These calculated values have been blurred a little, so none is exact.

If approximate r2SCAN with hybrid band edges is used for an a-Sr0.7Y0.3O1.15/GaN stack (remark: a learned potential made the glass), the resulting valence-band edge of GaN above that of Sr0.7Y0.3O1.15 is about 0.5 eV.
The approximate r2SCAN with HSE06 band edges result for the p-type Schottky barrier of the Mo3Si–ZnS(001) interface (remark: this method failed a lab check: a barrier's change between two contacts on one III–V crystal; this method failed a lab check: a barrier's change between two nitrides or other such compounds on Si or Ge) is about 1.9 eV.
Q: What is the approximate r2SCAN with HSE06 band edges p-type Schottky barrier for the Dy–AlN(000-1) interface (remark: this method failed its lab check; 4f levels left out)? A: 3.67 eV.
The approximate r2SCAN+rVV10 with HSE06 band edges data give the p-type Schottky barrier for tetragonal Si3Ge(110) [diamond structure (100)] with a hexagonal Nb3Te4(10-10) overlayer (remark: this method failed a lab check: a barrier's change between two metals on one substrate) as about -0.08 eV.
The p-type Schottky barrier that approximate r2SCAN+rVV10 with HSE06 band edges assigns to trigonal Se(10-10) with a cubic Cu3Au(100) overlayer (remark: this method failed a lab check: a barrier's change between two metals on one substrate) is 0.65 eV.
Applied to the ScNiGa2–AlGaN2(10-10) interface (remark: this method failed its lab check), approximate r2SCAN with HSE06 band edges gives the p-type Schottky barrier as 1.8 eV.
Approximate r2SCAN with HSE06 band edges | RuAl on CdSe(0001) (remark: this method failed a lab check: a barrier's change between two contacts on one III–V crystal; this method failed a lab check: a barrier's change between two nitrides or other such compounds on Si or Ge) | p-type Schottky barrier | about 1.9 eV
For the p-type Schottky barrier for a ZrSiTe contact to single-layer MoSi2N4 (remark: this method failed a lab check: a barrier's change between two contacts, against spectra), the approximate r2SCAN+rVV10 with HSE06 band edges value is about 0.93 eV.
The approximate r2SCAN with HSE06 band edges functional places the p-type Schottky barrier for the ZrGe2–Si(001) interface at 0.82 eV.
The approximate r2SCAN with hybrid band edges prediction for the valence-band edge of AlGaAs2 above that of Ti0.6Si0.4O2 of an a-Ti0.6Si0.4O2/AlGaAs2 stack (remark: a learned potential made the glass; this method failed its lab check) is 4.51 eV.
The value we adopt for the approximate r2SCAN+rVV10 with HSE06 band edges p-type Schottky barrier of hexagonal PbI2(0001) [4H polytype] with a hexagonal C(0001) overlayer (remark: this method failed a lab check: a barrier's change between two metals on one substrate) is about 1.49 eV.
